Machine-learning estimates, not calculations

* alpha-quartz SiO₂, Y_{Si}-N_{O} complex: ML-HSE (remark: shallow levels aren't counted) E(+/2+) - E_VBM 1.33 eV
* monoclinic HfO2 (P21/c), In on Hf's site next to interstitial Cr: surrogate HSE complex binding energy for (In_{Hf}-Crᵢ)[3+] from In_{Hf}[-] + Crᵢ[4+] (isolated defects minus complex) 1.4 eV